Within ML-DFT-r2SCAN, Y$_5$C$_3$ (space group P6$_3$/mcm) is found to have an isochoric specific heat at 298 K of 0.363 J/(g K).
KNaAgN (space group P3m1) was studied in ML-r2SCAN+rVV10, where its isochoric specific heat at 298 K equals 0.490 J/(g K).
NiMnTeO$_6$ (space group P312) was studied in ML-r2SCAN+U, where its isochoric specific heat at 298 K equals 0.475 J/(g K).
Within ML-r2SCAN+U, GaZrYO$_6$ (space group P4$_2$nm) is found to have an isochoric specific heat at 298 K of 0.514 J/(g K).